Estimated by a model fitted to DFT

Within ML-estimated DFT-HSE06, the Sc_Hf-B_Hf associate in m-hafnium oxide (remark: shallow levels aren't counted) is found to have a trap level Et − Ev (2−/0) of 1.33 eV.
Within ML-estimated DFT-HSE06, the Ti_Si-Li_Si associate in β-silicon nitride (remark: shallow levels aren't counted) is found to have a trap level Et − Ev (4−/3−) of 5.5 eV.
The Sn_Al-C_Al associate in corundum (alumina) was studied in ML-estimated DFT-HSE06 (remark: shallow levels aren't counted), where its trap level Et − Ev (1+/2+) equals 4.38 eV.
Within ML-estimated DFT-HSE06, the O_i-B_Si associate in low quartz (silica) (remark: shallow levels aren't counted) is found to have a trap level Et − Ev (1−/0) of 3.25 eV.